Output of a DFT surrogate for materials that may not exist.

ZnBaAsH in P4/nmm, barium vacancy defect by ML-HSE (remark: further charges may be stable) => acceptor ionization energy (0/−1) 0.08 eV
melilite-type MgBa$_{2}$Ge$_{2}$O$_{7}$, iron at the magnesium position by ML-HSE (remark: further charges may be stable) => acceptor ionization energy (0/−1) 5.51 eV